ZnMnTe2 [#25], scandium atom occupying a manganese lattice site, growth conditions giving the lowest defect formation energy | ML-r2SCAN+rVV10 with HSE06 band edges (remark: further charges may be stable) | defect formation energy with EF halfway between the VBM and CBM 1.3 eV
Ag2SO3 [#14], cadmium atom occupying a silver lattice site, growth conditions giving the lowest defect formation energy | ML-r2SCAN with HSE06 band edges (remark: further charges may be stable) | defect formation energy with EF halfway between the VBM and CBM 1.9 eV
Tb3GaS6 [#36], chromium atom occupying a gallium lattice site, growth conditions giving the lowest defect formation energy | ML-r2SCAN with HSE06 band edges (remark: further charges may be stable) | defect formation energy with EF halfway between the VBM and CBM 1.0 eV
Cd4BeSe5 [#82], scandium atom occupying a cadmium lattice site, growth conditions giving the lowest defect formation energy | ML-r2SCAN+rVV10 with HSE06 band edges (remark: further charges may be stable) | defect formation energy with EF halfway between the VBM and CBM 0.4 eV
Ag2ZnSnS4 [Pc], Sn vacancy, in the growth that favours it most | ML-r2SCAN with HSE06 band edges (remark: further charges may be stable) | defect formation energy with EF halfway between the VBM and CBM 2.4 eV
Mg5Se4S [#71], arsenic atom occupying a selenium lattice site, growth conditions giving the lowest defect formation energy | ML-r2SCAN with HSE06 band edges (remark: further charges may be stable) | defect formation energy with EF halfway between the VBM and CBM 0.6 eV
Ga4SiO8 [C2/m], interstitial Na | an ML model of the study of a defect (r2SCAN, against HSE06's band edges) (remark: further charges may be stable) | defect formation energy E_f (EF at midgap, most favorable chemical potentials) -0.1 eV
Li3PO4 [#31], phosphorus self-interstitial, growth conditions giving the lowest defect formation energy | ML-r2SCAN with HSE06 band edges (remark: further charges may be stable) | defect formation energy with EF halfway between the VBM and CBM 6.2 eV